# ML estimates for materials that may not exist

At the ML-r²SCAN level, CaNi$_2$Sn$_2$ [C2/m] shows a product of resistivity and electron mean free path along the most favourable axis of 11.5 ×10⁻¹⁶ Ω m². At the ML-r²SCAN level, LaSn$_2$ [Imma] shows a product of resistivity and electron mean free path along the most favourable axis of 20.3 ×10⁻¹⁶ Ω m². According to ML-r²SCAN, Pd$_9$Al$_4$ [C2/m] has a product of resistivity and electron mean free path along the most favourable axis of 14.5 ×10⁻¹⁶ Ω m². At the ML-r²SCAN level, Ir$_2$Pd$_3$Ta$_3$ [Immm] shows a product of resistivity and electron mean free path along the most favourable axis of 8.2 ×10⁻¹⁶ Ω m². At the ML-r²SCAN level, CrFeP$_2$ [Pmn2$_1$] shows a product of resistivity and electron mean free path along the most favourable axis of 18.5 ×10⁻¹⁶ Ω m². At the ML-r2SCAN+rVV10 level, Y$_8$GaGe$_3$Te$_4$ [R$\bar{3}$m] shows a product of resistivity and electron mean free path along the most favourable axis of 38.3 ×10⁻¹⁶ Ω m². At the ML-r²SCAN level, Ni$_8$AlGa$_2$ [C2/m] shows a product of resistivity and electron mean free path along the most favourable axis of 8.9 ×10⁻¹⁶ Ω m². At the ML-r²SCAN level, Ac3Si2O10 [C2/m] shows a product of resistivity and electron mean free path along the most favourable axis of 69 ×10⁻¹⁶ Ω m². According to ML-r²SCAN, HfPd$_2$Au [P4/mmm] has a product of resistivity and electron mean free path along the most favourable axis of 13.5 ×10⁻¹⁶ Ω m². At the ML-r²SCAN level, EuPt$_2$ZnCu [I$\bar{4}$m2] shows a product of resistivity and electron mean free path along the most favourable axis of 15.3 ×10⁻¹⁶ Ω m². At the ML-r²SCAN level, Nd$_2$Cu$_6$P$_6$Pd [P3m1] shows a product of resistivity and electron mean free path along the most favourable axis of 19.7 ×10⁻¹⁶ Ω m². According to ML-r²SCAN, SrYMn4AlZn2In [C2/m] has a product of resistivity and electron mean free path along the most favourable axis of 23.1 ×10⁻¹⁶ Ω m². At the ML-r²SCAN level, Ba$_3$GaAg [P2$_1$/m] shows a product of resistivity and electron mean free path along the most favourable axis of 36.6 ×10⁻¹⁶ Ω m². According to ML-r²SCAN, BaMg4Pd5 [P4/mmm] has a product of resistivity and electron mean free path along the most favourable axis of 12.8 ×10⁻¹⁶ Ω m². According to ML-r²SCAN, CaZn$_6$Hg$_6$ [Immm] has a product of resistivity and electron mean free path along the most favourable axis of 13.7 ×10⁻¹⁶ Ω m². At the ML-r²SCAN level, Ca$_5$Cu$_3$ [P6$_3$/mcm] shows a product of resistivity and electron mean free path along the most favourable axis of 20.5 ×10⁻¹⁶ Ω m². According to ML-r²SCAN, Ti$_4$RuRh$_3$ [I4/mmm] has a product of resistivity and electron mean free path along the most favourable axis of 7.8 ×10⁻¹⁶ Ω m². According to ML-r²SCAN, RuMn$_2$Au$_2$ [Immm] has a product of resistivity and electron mean free path along the most favourable axis of 13.0 ×10⁻¹⁶ Ω m². At the ML-r²SCAN level, Lu$_8$NO$_3$Se$_3$ [R$\bar{3}$m] shows a product of resistivity and electron mean free path along the most favourable axis of 28.5 ×10⁻¹⁶ Ω m². According to ML-r²SCAN, Y$_8$Ge$_3$SiS$_4$ [R$\bar{3}$m] has a product of resistivity and electron mean free path along the most favourable axis of 54.3 ×10⁻¹⁶ Ω m². According to ML-r²SCAN, Ca$_2$CoIr$_3$Ge$_4$ [P$\bar{4}$m2] has a product of resistivity and electron mean free path along the most favourable axis of 14.2 ×10⁻¹⁶ Ω m². According to ML-r²SCAN, YAg$_3$Al$_3$ [P2$_1$/m] has a product of resistivity and electron mean free path along the most favourable axis of 15.3 ×10⁻¹⁶ Ω m². According to ML-r²SCAN, Mg$_4$Ta$_2$AgIr$_4$ [Pc] has a product of resistivity and electron mean free path along the most favourable axis of 18.6 ×10⁻¹⁶ Ω m². According to ML-r²SCAN, YSc$_3$Zn$_{11}$PdAu [I$\bar{4}$m2] has a product of resistivity and electron mean free path along the most favourable axis of 14.6 ×10⁻¹⁶ Ω m².